Q: What does ML-r²SCAN+rVV10 give for glassy Sn₁₂Ge₁₀Sb₄Se₇₄ (at.%) (remark: a learned potential made the glass)?
A: The elastic modulus is 16.3 GPa.

Q: What does ML-r²SCAN+rVV10 give for glassy (ZnO)₀.₇₉₅(Al₂O₃)₀.₁₆₉(In₂O₃)₀.₀₃₆ (remark: a learned potential made the glass)?
A: The elastic modulus is 100 GPa.